Properties predicted by machine learning for known or invented materials

## Mo2SrSi4 (P42/mnm)
ML-r2SCAN results
heat of formation: -0.27 eV per atom

## amorphous Al-Ti-O-N (cation ratio Al:Ti = 83:17, N/(N+O) = 0.5)
ML-r2SCAN+rVV10 results
remark: a learned potential made the glass
density ρ: 3.31 g/cm^3